Estimates from a network trained on simulations for possibly hypothetical materials (not simulated directly)

| Crystal | Space group | Case | Method | Remark | Transition level above valence band (0/-1) [eV] |
|---|---|---|---|---|---|
| KSbSe2 | C2/c | K vacancy | ML-HSE06 | further charges may be stable | 0.14 |